Estimated by a model fitted to DFT

ML-predicted r²SCAN+rVV10 gives CuNbO₃ (110) [C2/m] with a MgPd (110) [Pm-3m] overlayer (remark: this method failed a lab check: work of separation) a W_sep of 1.34 J/m2. ML-predicted r²SCAN+rVV10 gives SiC₂N₄ (111) [Pn-3m] with a Rb₂S (111) [Fm-3m] overlayer a W_sep of 1.07 J/m2. ML-predicted r²SCAN+rVV10 gives Rh₂O₃ (100) [Pbcn] with a Bi₂GeO₅ (100) [Cmc2₁] overlayer a W_sep of 2.01 J/m2. ML-predicted r²SCAN+rVV10 gives Ti₂AlC (0001) [P6₃/mmc] with a Pd₇Se₄ (110) [P2₁2₁2] overlayer a W_sep of 4.24 J/m2. ML-predicted r²SCAN+rVV10 predicts that P4/mmm TiAl(110) on Pm-3m CoGa(110) has a W_sep of 3.26 J/m2. ML-predicted r²SCAN+rVV10 predicts that SrS₂ (112) [I4/mcm] with a SrAgP (10-14) [P6₃/mmc] overlayer has a W_sep of 0.98 J/m2. ML-predicted r²SCAN+rVV10 predicts that Ag₂SiS₃ (001) [P2₁/c] with a BaSnO₃ (100) [Pm-3m] overlayer has a W_sep of 0.68 J/m2. ML-predicted r²SCAN+rVV10 gives NbTe₂ (10-1) [C2/m] with a Ta₂N (10-10) [P-31m] overlayer a W_sep of 1.86 J/m2. ML-predicted r²SCAN+rVV10 predicts that Ti (0001) [P6₃/mmc] with a Fe₃Al (100) [Fm-3m] overlayer has a W_sep of 4.49 J/m2. ML-predicted r²SCAN+rVV10 predicts that GaGeTe (0001) [R-3m] with a ScNi₂ (100) [Fd-3m] overlayer (remark: this method failed a lab check: work of separation) has a W_sep of 1.57 J/m2. ML-predicted r²SCAN+rVV10 predicts that Pa-3 PdSb2(110) on Fm-3m Pt(110) has a W_sep of 3.27 J/m2. ML-predicted r²SCAN+rVV10 predicts that Pd₃Sn (100) [Pm-3m] with a TaC (100) [Fm-3m] overlayer has a W_sep of 2.91 J/m2.